Values estimated by a neural network.

NaSrHfNbO₆ (F4̄3m) / ML-HSE06 / estimated band gap E_g 4.00 eV
Cd4BeO5 (P3m1) / ML-HSE06 / estimated band gap E_g 1.17 eV
Fr2KGdCl6 (Fm-3m) / ML-HSE06 / estimated band gap E_g 6.34 eV
calcium barium oxide (CaBa₂O₃) (Cmc2₁) / ML-GW (G0W0 from r²SCAN) / estimated band gap E_g 4.65 eV
potassium silver zirconium telluride (KAgZrTe₃) (P2₁/m) / ML-HSE06 / estimated band gap E_g 0.63 eV
zinc cadmium oxide (Zn₃Cd₄O₇) (P2₁) / an ML model of an optimally tuned hybrid with spin-orbit coupling / estimated band gap E_g 1.83 eV
Mg3O(SeO4)2 (C2/c) / ML-HSE06 / estimated band gap E_g 5.02 eV
InI₂Br (P1) / ML-HSE06 / estimated band gap E_g 2.64 eV
Hf₃CuP₉S₂₅ (P1̄) / ML-G0W0 with spin-orbit coupling / estimated band gap E_g 2.74 eV
Rb2KAg3As2 (R-3m) / ML-HSE06 / estimated band gap E_g 1.80 eV
PtSeS (C2/m) / ML-HSE06 / estimated band gap E_g 1.30 eV
magnesium zinc mercury telluride (Mg₂ZnHgTe₄) (C2/m) / ML-G0W0 with spin-orbit coupling / estimated band gap E_g 2.14 eV
Tl₄OSe (P2₁/m) / ML-HSE06 / estimated band gap E_g 0.71 eV
potassium mercury actinium fluoride (K₂HgAcF₈) (P1̄) / ML-DD-RSH-CAM with spin-orbit coupling / estimated band gap E_g 5.42 eV
Ca3Sc2Ta2Mo3O20 (C2/c) / ML-HSE06 / estimated band gap E_g 4.39 eV
GaSb₄F₁₃ (I4̄) / ML-HSE06 / estimated band gap E_g 5.64 eV
Li6(BO4)(BO3) (P21) / ML-HSE06 / estimated band gap E_g 5.81 eV
RbLiTiO3 (Cmcm) / ML-HSE06 / estimated band gap E_g 5.09 eV
rubidium thallium chloride (RbTl₃Cl₄) (Cmmm) / ML-HSE06 / estimated band gap E_g 3.40 eV
Li₆SeS₂ (P3̄m1) / ML-QSGW / estimated band gap E_g 5.46 eV
calcium aluminum oxide (Ca₂Al₂O₅) (P3̄m1) / ML-HSE06 / estimated band gap E_g 4.43 eV
C₄H₂O₄Ba (P2₁/c) / ML-HSE06 / estimated band gap E_g 4.94 eV
Sc₂SiO₅ (C2/c) / ML-HSE06 / estimated band gap E_g 6.41 eV
platinum manganese oxide (Pt₂Mn₃O₈) (Pmn2₁) / ML-HSE06 / estimated band gap E_g 1.54 eV